Estimates for ideal, clean interfaces

compound & method & remark & work of separation [J/m²] \\
\hline
Fm-3m Pt(111) on P-31m Li2ZrF6(10-11) & estimated r2SCAN+rVV10 & this method failed a lab check: work of separation & 0.4 \\
film of VIr$_3$(110) (Pm$\bar{3}$m) on YMg(110) (Pm$\bar{3}$m) & estimated r2SCAN+rVV10 & - & 4.6 \\
film of Sr$_2$GeSe$_4$(100) (Ama2) on PbS(110) (Fm$\bar{3}$m) & estimated r2SCAN+rVV10 & - & 0.6 \\
film of PtSn$_2$(111) (Fm$\bar{3}$m) on CuAu(110) (P4/mmm) & estimated r2SCAN+rVV10 & - & 1.8 \\
film of ScGe$_2$(021) (Cmcm) on Bi$_2$O$_2$Se(103) (I4/mmm) & estimated r2SCAN+rVV10 & this method failed a lab check: work of separation & 1.2 \\
Pm-3m TmMg(110) on I-42m Cu2WS4(001) & estimated r2SCAN+rVV10 & this method failed a lab check: work of separation & 1.5 \\
film of HfTe$_2$(0001) (P$\bar{3}$m1) on CuGaSe$_2$(101) (I$\bar{4}$2d) & estimated r2SCAN+rVV10 & this method failed a lab check: work of separation & 0.2 \\
P-3m1 Ni2In3(01-11) on P42/mnm MgSb2O6(100) & estimated r2SCAN+rVV10 & this method failed a lab check: work of separation & 1.3 \\
film of Al(100) (Fm$\bar{3}$m) on Ba$_3$V$_2$O$_8$(01$\bar{1}$2) (R$\bar{3}$m) & estimated r2SCAN+rVV10 & this method failed a lab check: work of separation & 0.7 \\
film of TiAlN$_2$(001) (P4/mmm) [rock salt (100)] on BaS(100) (Fm$\bar{3}$m) & estimated r2SCAN+rVV10 & this method failed a lab check: work of separation & 0.8 \\
film of LuMg(111) (Pm$\bar{3}$m) on SrCO$_3$(001) (Pnma) & estimated r2SCAN+rVV10 & this method failed a lab check: work of separation & 1.3 \\
film of HfC(100) (Fm$\bar{3}$m) on SiO$_2$(100) (P4$_1$2$_1$2) & estimated r2SCAN+rVV10 & this method failed a lab check: work of separation & 2.1 \\
film of YB$_2$(10$\bar{1}$0) (P6/mmm) on B$_4$C(010) (Cm) & estimated r2SCAN+rVV10 & this method failed a lab check: work of separation & 4.8 \\
film of ThTe(110) (Pm$\bar{3}$m) on CuGaS$_2$(110) (I$\bar{4}$2d) & estimated r2SCAN+rVV10 & this method failed a lab check: work of separation & 1.7 \\
film of LiGa(110) (Fd$\bar{3}$m) on Na(100) (Im$\bar{3}$m) & estimated r2SCAN+rVV10 & - & 0.8 \\
film of Dy(10$\bar{1}$0) (P6$_3$/mmc) on W(100) (Pm$\bar{3}$n) & estimated r2SCAN+rVV10 & - & 3.9 \\